# Output of a DFT surrogate for possibly hypothetical materials (not first-principles results)

At the ML-r2SCAN+rVV10 with HSE06 band edges level, Fm-3m MgS(100) on C2/c LaNbO4(110) shows an Ev(MgS) - Ev(LaNbO4) of 1.54 eV.
At the ML-r2SCAN+rVV10 with HSE06 band edges level, Si (100) with a Bi2GeTe4 (0001) overlayer, lattice match 2 shows an Ev(Bi2GeTe4) - Ev(Si) of 0.03 eV.
According to ML-r2SCAN+rVV10 with HSE06 band edges, CaPtO3 (110) with a Mg3P2 (110) overlayer has an Ev(Mg3P2) - Ev(CaPtO3) of 0.05 eV.
At the ML-r2SCAN+rVV10 with HSE06 band edges level, BeSe (110) with a Cu2SiS3 (010) overlayer shows an Ev(Cu2SiS3) - Ev(BeSe) of 0.65 eV.
At the ML-r2SCAN+rVV10 with HSE06 band edges level, Cs2SnCl6 (100) with a WSe2 (0001) overlayer shows an Ev(WSe2) - Ev(Cs2SnCl6) of 1.77 eV.
At the ML-r2SCAN+rVV10 with HSE06 band edges level, InP (110) with a cubic GaN (100) overlayer shows an Ev(GaN) - Ev(InP) of -1.21 eV.
According to ML-r2SCAN+rVV10 with HSE06 band edges, PbTi3O7 (001) with an Ag2MoO4 (111) overlayer, lattice match 4 has an Ev(Ag2MoO4) - Ev(PbTi3O7) of 0.12 eV.
At the ML-r2SCAN+rVV10 with HSE06 band edges level, ferroelectric orthorhombic HfO2 (110) with a WO3 (001) overlayer shows an Ev(WO3) - Ev(HfO2) of -1.21 eV.
At the ML-r2SCAN+rVV10 with HSE06 band edges level, GaAs (110) with a Cu2O (110) overlayer, lattice match 3 shows an Ev(Cu2O) - Ev(GaAs) of -0.39 eV.
At the ML-r2SCAN+rVV10 with HSE06 band edges level, Pm-3m BaZrO3(110) on F-43m CuI(100) shows an Ev(BaZrO3) - Ev(CuI) of -2.50 eV.
At the ML-r2SCAN+rVV10 with HSE06 band edges level, Pb2HfMnO6 (110) (I4mm) [perovskite (100)] with a RbF (100) overlayer shows an Ev(RbF) - Ev(Pb2HfMnO6) of -3.92 eV.
At the ML-r2SCAN+rVV10 with HSE06 band edges level, P2/c InNbO4(110) on Fm-3m Rb2Se(110), fit 2 shows an Ev(InNbO4) - Ev(Rb2Se) of -2.30 eV.
According to ML-r2SCAN+rVV10 with HSE06 band edges, PtAs2 (110) with a GeSe (001) overlayer has an Ev(GeSe) - Ev(PtAs2) of 0.06 eV.
According to ML-r2SCAN+rVV10 with HSE06 band edges, SrSnO3 (001) with a CaTiO3 (100) overlayer has an Ev(CaTiO3) - Ev(SrSnO3) of 0.04 eV.
According to ML-r2SCAN+rVV10 with HSE06 band edges, LiI (100) with a monoclinic BiVO4 (110) overlayer has an Ev(BiVO4) - Ev(LiI) of -1.54 eV.
At the ML-r2SCAN+rVV10 with HSE06 band edges level, Bi2O2Te (103) with a MgF2 (110) overlayer shows an Ev(MgF2) - Ev(Bi2O2Te) of -5.98 eV.